Machine-learning estimates:

Task: estimate the ML-r2SCAN meta-GGA result for BeSb3Zr5 [P4mm, tetragonal].
Answer: orientation-averaged linear expansion coefficient α(300 K) 8.6 ppm/K

Q: What does ML-r2SCAN, quasi-harmonic to first order give for La6Ta3In8Cu3Ir3 [P2/m]?
A: The average linear CTE at room temperature (r2SCAN) is 10.7 ppm/K.

Task: estimate the ML-r2SCAN, quasi-harmonic to first order result for Sr2Zr3O8 [C2/m].
Answer: average linear CTE at room temperature (r2SCAN) 7.2 ppm/K

Task: estimate the ML-r2SCAN meta-GGA result for Cu3NbO8P [P2_1/c, monoclinic].
Answer: orientation-averaged linear expansion coefficient α(300 K) 8.3 ppm/K

Task: estimate the ML-r2SCAN meta-GGA result for IrW [Fd-3m].
Answer: orientation-averaged linear expansion coefficient α(300 K) 5.9 ppm/K

Task: estimate the ML-r2SCAN, quasi-harmonic to first order result for LaSe4Ta3 [Pm-3n, cubic].
Answer: average linear CTE at room temperature (r2SCAN) 8.7 ppm/K

Task: estimate the ML-r2SCAN meta-GGA result for TcSi2 [I4/mmm].
Answer: orientation-averaged linear expansion coefficient α(300 K) 8.3 ppm/K

Task: estimate the ML-r2SCAN+rVV10 result for Be7HgTe8 [P1, triclinic].
Answer: orientation-averaged linear expansion coefficient α(300 K) 8.6 ppm/K

Q: What does ML-r2SCAN meta-GGA give for Ca3MgO4 [Pmn2_1, orthorhombic]?
A: The orientation-averaged linear expansion coefficient α(300 K) is 7.6 ppm/K.

Q: What does ML-r2SCAN meta-GGA give for BeGeN2 [Pna2_1, orthorhombic]?
A: The orientation-averaged linear expansion coefficient α(300 K) is 4.1 ppm/K.

Q: What does ML-r2SCAN meta-GGA give for beta-SV3?
A: The orientation-averaged linear expansion coefficient α(300 K) is 8.5 ppm/K.

Q: What does ML-r2SCAN, quasi-harmonic to first order give for CaO3Pt [I4_1/a, tetragonal]?
A: The average linear CTE at room temperature (r2SCAN) is 7.2 ppm/K.

Task: estimate the ML-r2SCAN, quasi-harmonic to first order result for AuInScY [Cm, monoclinic].
Answer: average linear CTE at room temperature (r2SCAN) 13.1 ppm/K

Task: estimate the ML-r2SCAN meta-GGA result for NiAg3 [Cmmm].
Answer: orientation-averaged linear expansion coefficient α(300 K) 17.9 ppm/K

Q: What does ML-r2SCAN meta-GGA give for AuBa2IrLiPd [R3m, rhombohedral]?
A: The orientation-averaged linear expansion coefficient α(300 K) is 15.0 ppm/K.

Q: What does ML-r2SCAN, quasi-harmonic to first order give for Al3MnRe [Aem2, orthorhombic]?
A: The average linear CTE at room temperature (r2SCAN) is 9.4 ppm/K.